ML estimates for materials that may not exist:

* La2YBr2ClF6 (P-1): ML-r2SCAN + SOC valence spin splitting 0.00 meV